Surrogate-model predictions

Within ML-HSE06, one Sn atom in place of a host Al atom in the first coordination shell of one H atom in an interstitial position in corundum (Al2O3) (remark: shallow levels aren't counted) is found to have a transition level above valence band (+2/0) of 4.45 eV.

Within ML-estimated HSE06, a complex of the F_i defect and Cu at an interstitial site at nearest-neighbour separation in 4H-SiC (P63mc) (remark: shallow levels aren't counted) is found to have a transition level above valence band (+2/0) of 0.52 eV.

Within ML-HSE06, barium at a hafnium site next to an extra, interstitial oxygen atom in monoclinic HfO2 (remark: shallow levels aren't counted) is found to have a -2/-4 level relative to the VBM of 2.95 eV.

Within surrogate HSE06, the 1NN complex of substitutional Br on the O site with W occupying one Zn site in InGaZnO4 (P2/m) (an ordered alloy) (remark: shallow levels aren't counted) is found to have a ε(+4/+3) − E_V of 1.73 eV.

A complex of Be replacing an Al atom and Lu in place of one Al atom in wurtzite AlN (P63mc) was studied in surrogate HSE06 (remark: shallow levels aren't counted), where its 0/-1 thermodynamic level (from VBM) equals 1.11 eV.

The 1NN complex of one Ba atom in place of a host Si atom with the Li interstitial in silicon was studied in ML-estimated HSE06 (remark: shallow levels aren't counted), where its thermodynamic charge transition level (0/-1) from the valence band equals 0.73 eV.

A complex of Al on the Si site and Te substituting for N in β-Si3N4 was studied in ML-HSE06 (remark: shallow levels aren't counted), where its +2/+1 level relative to the VBM equals 0.56 eV.